Estimates for ideal, clean interfaces

With surrogate r2SCAN+rVV10, we obtain for the cubic BaO(100)/cubic ZnSe(110) interface a work of separation per unit area of 0.63 J/m^2.

Calculations on the CrB-type TaB(001)/orthorhombic PtGe2(010) interface with surrogate r2SCAN+rVV10 yield a work of separation per unit area of 3.15 J/m^2.

With surrogate r2SCAN+rVV10, we obtain for P-1 Nb2Se9(001) on P63mc InN(11-20) a work of separation per unit area of 0.64 J/m^2.

Calculations on the tetragonal W2B(101)/fcc Cu(100) interface with surrogate r2SCAN+rVV10 yield a work of separation per unit area of 3.91 J/m^2.

Calculations on Fm-3m VN(100) on Pnma YCuS2(100) with surrogate r2SCAN+rVV10 (remark: this method failed a lab check: work of separation) yield a work of separation per unit area of 0.49 J/m^2.

Calculations on the orthorhombic RuB2(110)/fluorite CaF2(110) interface with surrogate r2SCAN+rVV10 (remark: this method failed a lab check: work of separation) yield a work of separation per unit area of 1.04 J/m^2.

With surrogate r2SCAN+rVV10, we obtain for the cubic ScNiBi(110)/rhombohedral CuRhO2(10-14) interface a work of separation per unit area of 2.76 J/m^2.

With surrogate r2SCAN+rVV10, we obtain for the hexagonal Ti2InN(0001)/cubic ScSb(100) interface a work of separation per unit area of 2.83 J/m^2.

Calculations on the cubic K2Se(110)/orthorhombic GaO2H(100) interface with surrogate r2SCAN+rVV10 yield a work of separation per unit area of 0.53 J/m^2.

With surrogate r2SCAN+rVV10, we obtain for YB6(111) with an In(101) overlayer (remark: this method has passed no lab check, and failed one on pairs that react) an interface separation energy of 0.93 J/m^2.

Calculations on I4/mmm K2HgO2(001) on Fm-3m AgBr(100) with surrogate r2SCAN+rVV10 yield a work of separation per unit area of 0.31 J/m^2.

With surrogate r2SCAN+rVV10, we obtain for the cubic CuCl(100)/cubic BaF2(111) interface a work of separation per unit area of 0.4 J/m^2.

Calculations on the orthorhombic Zr2Se(010)/trigonal La2O2Se(0001) interface with surrogate r2SCAN+rVV10 (remark: this method failed a lab check: work of separation) yield a work of separation per unit area of 1.44 J/m^2.

Calculations on Pm-3m TbHg(110) on I4/mmm MoSi2(101) with surrogate r2SCAN+rVV10 yield a work of separation per unit area of 2.84 J/m^2.

With surrogate r2SCAN+rVV10, we obtain for LaAlO3(10−14) with a Mg(0001) overlayer (remark: this method failed a lab check: a work of adhesion's change between two substrates) an interface separation energy of 0.98 J/m^2.

Calculations on the tetragonal TiH2(112)/rhombohedral MoB2(10-11) interface with surrogate r2SCAN+rVV10 yield a work of separation per unit area of 3.34 J/m^2.

With surrogate r2SCAN+rVV10, we obtain for the cubic LaP(100)/monoclinic Ga2O3(100) interface a work of separation per unit area of 0.64 J/m^2.

With surrogate r2SCAN+rVV10, we obtain for the B2 ErMg(100)/rhombohedral Bi(0001) interface a work of separation per unit area of 1.9 J/m^2.

Calculations on the CrB-type TaB(010)/α-MoB(001) interface with surrogate r2SCAN+rVV10 yield a work of separation per unit area of 7.22 J/m^2.

Calculations on Pnma PdSi(011) on Pnma Co2Si(100) with surrogate r2SCAN+rVV10 yield a work of separation per unit area of 4.07 J/m^2.

Calculations on the tetragonal Zr3Te(110)/rhombohedral B13C2(01-12) interface with surrogate r2SCAN+rVV10 yield a work of separation per unit area of 5.11 J/m^2.

Calculations on the SiO2(001) [I-42d]/monoclinic MgWO4(010) interface with surrogate r2SCAN+rVV10 yield a work of separation per unit area of 1.78 J/m^2.

Calculations on the hexagonal Ti5Si3(0001)/hexagonal Re(0001) interface with surrogate r2SCAN+rVV10 yield a work of separation per unit area of 5.02 J/m^2.

With surrogate r2SCAN+rVV10, we obtain for the bcc Nb(110)/cubic Ba3SnO(110) interface a work of separation per unit area of 1.23 J/m^2.

With surrogate r2SCAN+rVV10, we obtain for the orthorhombic CoB(110)/orthorhombic InSbS3(001) interface (remark: this method failed a lab check: work of separation) a work of separation per unit area of 1.54 J/m^2.

Calculations on BaO-terminated BaSnO3(001) with a K(110) overlayer with surrogate r2SCAN+rVV10 (remark: this method failed a lab check: a work of adhesion's change between two substrates) yield an interface separation energy of 0.52 J/m^2.

With surrogate r2SCAN+rVV10, we obtain for the cubic TiW(111) [bcc (111)]/kagome CoSn(0001) interface a work of separation per unit area of 4.61 J/m^2.

With surrogate r2SCAN+rVV10, we obtain for the hexagonal TaB2(10-11)/fcc Ag(111) interface a work of separation per unit area of 2.04 J/m^2.

With surrogate r2SCAN+rVV10, we obtain for the cubic Ti2C(100)/cubic ScAs(100) interface a work of separation per unit area of 1.84 J/m^2.

With surrogate r2SCAN+rVV10, we obtain for Fm-3m Au(100) on P-43m Cu3TaSe4(110) (remark: this method failed a lab check: work of separation) a work of separation per unit area of 1.02 J/m^2.

With surrogate r2SCAN+rVV10, we obtain for the tetragonal K2MgH4(001)/tetragonal AgAuF4(100) interface a work of separation per unit area of 0.8 J/m^2.

With surrogate r2SCAN+rVV10, we obtain for the cubic ZrRu(100)/tetragonal TiAlN2(001) [rock salt (100)] interface a work of separation per unit area of 3.67 J/m^2.